Neural-network predictions for materials that may not exist:

* Pd with N in solid solution (550 K): ML-DFT-r2SCAN ΔG_seg (bulk → GB) -0.38 eV
* Mo with Al in solid solution (550 K): ML-DFT-r2SCAN ΔG_seg (bulk → GB) -0.24 eV
* Al with Ta in solid solution (750 K): ML-DFT-r2SCAN ΔG_seg (bulk → GB) -0.31 eV
* Rh with Hf in solid solution (400 K): ML-DFT-r2SCAN ΔG_seg (bulk → GB) -0.39 eV
* Pt with O in solid solution (900 K): ML-DFT-r2SCAN ΔG_seg (bulk → GB) -0.46 eV
* Al in Pt at 650 K: ML-DFT-r2SCAN ΔG_seg (bulk → GB) -0.01 eV
* Ti with F in solid solution (700 K): ML-DFT-r2SCAN ΔG_seg (bulk → GB) -0.16 eV
* Re in Pd at 500 K: ML-DFT-r2SCAN ΔG_seg (bulk → GB) -0.18 eV
* Au with F in solid solution (900 K): ML-DFT-r2SCAN ΔG_seg (bulk → GB) -0.42 eV
* Cu with Au in solid solution (650 K): ML-DFT-r2SCAN ΔG_seg (bulk → GB) -0.33 eV
* Al with Y in solid solution (750 K): ML-DFT-r2SCAN ΔG_seg (bulk → GB) -0.91 eV
* Te dissolved in Co (hcp) at 800 K: ML-DFT-r2SCAN ΔG_seg (bulk → GB) -0.75 eV
* Ru with Zr in solid solution (550 K): ML-DFT-r2SCAN ΔG_seg (bulk → GB) -0.65 eV
* Ag with Na in solid solution (600 K): ML-DFT-r2SCAN ΔG_seg (bulk → GB) -0.25 eV
* Ni with Mg in solid solution (450 K): ML-DFT-r2SCAN ΔG_seg (bulk → GB) -0.59 eV
* Rh with Te in solid solution (500 K): ML-DFT-r2SCAN ΔG_seg (bulk → GB) -0.94 eV
* Cu with Au in solid solution (900 K): ML-DFT-r2SCAN ΔG_seg (bulk → GB) -0.32 eV
* Cu with Fe in solid solution (800 K): ML-DFT-r2SCAN ΔG_seg (bulk → GB) -0.14 eV
* Cu with In in solid solution (400 K): ML-DFT-r2SCAN ΔG_seg (bulk → GB) -0.58 eV
* Cu with Re in solid solution (850 K): ML-DFT-r2SCAN ΔG_seg (bulk → GB) -0.26 eV
* Ni with Hf in solid solution (700 K): ML-DFT-r2SCAN ΔG_seg (bulk → GB) -0.89 eV
* Al with P in solid solution (900 K): ML-DFT-r2SCAN ΔG_seg (bulk → GB) -0.56 eV
* Ba in W at 650 K: ML-DFT-r2SCAN ΔG_seg (bulk → GB) -3.08 eV
* Pt with Pb in solid solution (600 K): ML-DFT-r2SCAN ΔG_seg (bulk → GB) -0.58 eV